# Values estimated by a neural network (not calculations)

- YMn9Be3 [C2/m]: ML-r²SCAN plasma frequency 1.60 eV
- ZnV2O6 [Pbcn], N atom occupying an O lattice site, in the growth that favours it most: ML-r2SCAN with HSE06 band edges (remark: further charges may be stable) formation energy with Fermi level in mid gap 3.75 eV
- Ca3F7 [C2/m], F diffusion via vacancies, ion charge: -1, path: the easiest: ML-HSE06 on a learned potential's paths migration barrier 0.43 eV
- amorphous Zr16.1Hf12.5Mg7.1O64.3: ML-r2SCAN with HSE06's shift (remark: a learned potential made the glass; this method failed a lab check) predicted Tauc gap 5.30 eV
- Ti6NbNi5 [P4/nmm], (112) slab: ML-r²SCAN work function 3.99 eV
- DyCdPO [R-3m], (10-11) surface, from the bulk band edges: ML-HSE (remark: 4f levels left out) ionization energy 4.02 eV
- CoO-terminated PtCoO2(01−11)/Nb(110) interface: ML-r2SCAN+rVV10 (remark: this method failed a lab check) work of separation 4.27 J/m²
- Ba2Ag6NiZn [C2/m]: ML-r²SCAN plasma frequency 3.12 eV
- P63/mmc Tb(10-11) on Fm-3m MgO(100): ML-r2SCAN+rVV10 (remark: this method failed a lab check) work of separation 0.95 J/m²
- Si6H21C19N7 [P3m1]: ML-r2SCAN+rVV10 electron effective mass 1.84 electron masses
- Al0.3125In0.6875P/Ge0.53125Si0.46875 heterojunction on Ge(110): ML-HSE06 + spin-orbit coupling (remark: this method failed a lab check) hole barrier from the first layer into the second -0.73 eV
- amorphous Hf19.8Ga16.2O64: ML-r²SCAN (remark: a learned potential made the glass) static dielectric constant 15.6
- amorphous Si62Ba32Ge6 oxide: ML-r2SCAN+rVV10 (remark: a learned potential made the glass) density 3.65 g/cm³
- In2SeTe [P-6m2]: ML-r2SCAN+rVV10 bulk modulus 25.9 GPa
- YAu6In8 [R-3]: ML-r²SCAN plasma frequency 4.26 eV
- Mo(110) (Im-3m)/LaRu2(110) (Fd-3m): ML-r2SCAN+rVV10 (remark: this method failed a lab check) work of separation 4.38 J/m²